* monolayer α-In$_{2}$Se$_{3}$ (tetrahedral In down)/Zn(10$\bar{1}$0): ML-r²SCAN+rVV10 unrelaxed work of separation W$_{sep}$ 0.3 J/m²
* orthorhombic Co$_{3}$Ga$_{2}$Ti (Cmmm, No. 65), neutral Ga-site vacancy, Ga-rich conditions: ML-r2SCAN meta-GGA formation energy E$_{f}$ 2.1 eV
* TiO$_{2}$(100) (rutile type)–Cu(111) interface: ML-r²SCAN+rVV10 with HSE06 band edges Schottky barrier Φ$_{n}$ 0.3 eV
* Ag2ZnGeS4 (Pmn21), N on S's site: ML-HSE06 hybrid DFT (remark: further charges may be stable) trap level E$_{t}$ − E$_{v}$ (0/-) 0.7 eV
* Cu(Sc) alloy at 900 K: ML-r2SCAN meta-GGA ΔG$_{seg}$ (bulk → GB) -0.8 eV
* amorphous SiO$_{2}$/HfO$_{2}$ stack with an oxide layer whose cations are 50% calcium and 50% zirconium: ML-r2SCAN meta-GGA (remark: a learned potential made the glass; this method failed a lab check; the HfO2 is largely crystalline) threshold voltage shift -0.49 V
* orthorhombic ordered Mg$_{0.5}$Hg$_{0.5}$Sb$_{2}$ (F222, No. 22), Mn replacing Sb: ML-HSE06 hybrid DFT (remark: further charges may be stable) trap level E$_{t}$ − E$_{v}$ (0/-) 0.2 eV
* Ti10Al3Zn6Ag4Ge3C3 (P4mm), (110) surface: ML-r2SCAN meta-GGA surface energy per unit area 1.5 J/m²
* tetragonal Ba$_{2}$Li$_{3}$MgSb$_{4}$ (P$\bar{4}$m2, No. 115): ML-r2SCAN meta-GGA ΔE$_{f}$ -0.9 eV per atom
* cubic ordered Mg$_{0.25}$Zn$_{0.75}$Se (P$\bar{4}$3m, No. 215), vanadium replacing Mg: ML-HSE06 hybrid DFT (remark: further charges may be stable) trap level E$_{t}$ − E$_{v}$ (+/0) 1.5 eV
* R$\bar{3}$m Ba$_{3}$V$_{2}$O$_{8}$(01$\bar{1}$2) grown on P6$_{3}$/mmc WS$_{2}$(0001): ML-r²SCAN+rVV10 (remark: this method failed a lab check) work of separation (WoS) 0.3 J/m²
* amorphous Te$_{0.54}$Ga$_{0.37}$Sc$_{0.09}$: ML-r²SCAN with HSE06's shift (remark: a learned potential made the glass; this method failed a lab check) predicted Tauc band gap 1.2 eV
* triclinic GaMnS$_{5}$Sr$_{2}$(1$\bar{1}$0) slab (P1, No. 1), from the bulk band edges: ML-HSE06 hybrid DFT ionization energy 5.7 eV
* junction between AlSb$_{0.5}$As$_{0.5}$ and AlSb$_{0.125}$As$_{0.875}$, (001) orientation, at the in-plane lattice constant of GaSb: ML-HSE06 + SOC (remark: this method failed a lab check) hole barrier from AlAs$_{0.5}$Sb$_{0.5}$ into AlAs$_{0.875}$Sb$_{0.125}$ 0.1 eV
* SrZnAsF (P4/nmm), Fe on Zn's site, in the growth that favours it most: ML-r²SCAN with HSE06 band edges (remark: further charges may be stable) midgap formation energy 0.3 eV
* Ba3In2P4 (C2/c), Rb on Ba's site: ML-DD-RSH-CAM (remark: further charges may be stable) trap level E$_{t}$ − E$_{v}$ (0/-) 0.0 eV
* tetragonal ordered CaTe$_{0.2}$Se$_{0.8}$ (I4/m, No. 87): ML-r²SCAN+rVV10 incompressibility 51 GPa
* amorphous B$_{0.55}$Si$_{0.23}$Na$_{0.22}$O$_{1.39}$: ML-r²SCAN+rVV10 (remark: a learned potential made the glass) mass density 2.1 g cm⁻³
* amorphous Ta$_{0.64}$Al$_{0.29}$Ti$_{0.07}$O$_{2.17}$: ML-r²SCAN with HSE06's shift (remark: a learned potential made the glass; this method failed a lab check) predicted Tauc band gap 4.6 eV
* monoclinic AlAuBr$_{2}$ (Cc, No. 9): ML-r²SCAN+rVV10 effective mass of electrons 0.5 m₀
* monolayer Sb$_{2}$Te$_{3}$/Re(10$\bar{1}$0): ML-r²SCAN+rVV10 with HSE06 band edges (remark: this method failed a lab check) Schottky barrier Φ$_{n}$ -0.1 eV
* monoclinic NbO$_{8}$Ti$_{4}$ (Cm, No. 8): ML-r²SCAN+U ΔE$_{f}$ -3.0 eV per atom
* HfGe on β-Ga2O3(100): ML-r²SCAN with HSE06 band edges (remark: this method failed a lab check) Schottky barrier Φ$_{n}$ 0.1 eV
* amorphous Se$_{0.5}$As$_{0.37}$Sb$_{0.07}$Ge$_{0.06}$: an ML model of a learned potential mass density 4.4 g cm⁻³
* Fm$\bar{3}$m Ca(111) grown on Pnma GdGaO$_{3}$(110): ML-r²SCAN+rVV10 (remark: this method failed a lab check) work of separation (WoS) 2.5 J/m²
* triclinic LiNa$_{2}$P$_{7}$ (P$\bar{1}$, No. 2): ML-r²SCANh high-frequency relative permittivity 5.5
* tetragonal P$_{6}$Sb$_{4}$Se$_{5}$Te$_{10}$ (P4/mmm, No. 123), interstitial Se, in the growth limit that most favours this defect: ML-r²SCAN+rVV10 with HSE06 band edges (remark: further charges may be stable) midgap formation energy 1.1 eV
* V3Sb on Si(001): ML-r2SCAN meta-GGA specific interfacial energy 1.0 J/m²
* rhombohedral Cl$_{6}$Cu$_{2}$Tc(0001) slab (R$\bar{3}$, No. 148): ML-r2SCAN meta-GGA surface energy per unit area 0.0 J/m²
* amorphous Ta$_{0.62}$Bi$_{0.35}$Lu$_{0.03}$O$_{2.12}$: ML-r²SCAN+rVV10 (remark: a learned potential made the glass) mass density 8.2 g cm⁻³
* triclinic C$_{16}$H$_{13}$NO$_{3}$S (P$\bar{1}$, No. 2): ML-r²SCAN+rVV10 G 5 GPa
* In0.1875Al0.8125P/MgSe on GaAs(110): ML-HSE06 + SOC (remark: this method failed a lab check) electron barrier from In$_{0.1875}$Al$_{0.8125}$P into MgSe 0.3 eV